Y₈Ge₅Sb (I4̄) by ML-r²SCAN -> Pugh's ductility index (B/G) 1.69
Pd3B (C2/m) by ML-r²SCAN -> Pugh's ductility index (B/G) 3.80
BaMg2Ge3S9 (P-1) by ML-r2SCAN+rVV10 -> Pugh's ductility index (B/G) 1.80
Mg₅Ni₁₀Si₁₆ (F4̄3m) by ML-r²SCAN -> Pugh's ductility index (B/G) 1.80
Y₈GeBi₃Te₄ (R3̄m) by ML-r2SCAN+rVV10 -> Pugh's ductility index (B/G) 1.65
Sr₂MgBe₃P₄ (P4̄m2) by ML-r²SCAN -> Pugh's ductility index (B/G) 1.46
alpha-MgSO₄ by ML-r²SCAN -> Pugh's ductility index (B/G) 1.43
Sr₆Ti₁₆B₃C₃N (P3m1) by ML-r²SCAN -> Pugh's ductility index (B/G) 1.86
LiRu₇Rh₄ (P6̄m2) by ML-r²SCAN -> Pugh's ductility index (B/G) 1.96
CuTiTeO₅ (P2₁/c) by ML-r2SCAN+rVV10 -> Pugh's ductility index (B/G) 1.84
BaMgNi4Si2 (P-6m2) by ML-r²SCAN -> Pugh's ductility index (B/G) 2.40
Ti₂CrIr₂CuMg₂ (P4̄m2) by ML-r²SCAN -> Pugh's ductility index (B/G) 2.07
BaHoF₅ (P2₁2₁2₁) by ML-r²SCAN -> Pugh's ductility index (B/G) 2.21
Mg₄Pt₁₅Sb (P4/mmm) by ML-r²SCAN -> Pugh's ductility index (B/G) 2.73
SeRu₄N₃ (P6₃/mmc) by ML-r²SCAN -> Pugh's ductility index (B/G) 2.10
LiMg₄VCo₃Pt₅ (P4/mmm) by ML-r²SCAN -> Pugh's ductility index (B/G) 2.15
ScBC (P6₃/mmc) by ML-r²SCAN -> Pugh's ductility index (B/G) 1.072
FrNH₂SO₃ (P2₁/c) by ML-r²SCAN -> Pugh's ductility index (B/G) 2.13
Y₃Ni₄Al₄ (P2₁) by ML-r²SCAN -> Pugh's ductility index (B/G) 2.49
Zr₃NbIn (Pm3̄m) by ML-r²SCAN -> Pugh's ductility index (B/G) 2.63
Zr₃Al₂N (P4₁32) by ML-r²SCAN -> Pugh's ductility index (B/G) 1.56
Sr2Ca4AgP2Pt6 (R3m) by ML-r²SCAN -> Pugh's ductility index (B/G) 2.55
Eu₆ReO₁₂ (R3̄) by ML-r²SCAN -> Pugh's ductility index (B/G) 2.30
Ca₂Ta₂O₇ (Cmc2₁) by ML-r²SCAN -> Pugh's ductility index (B/G) 1.87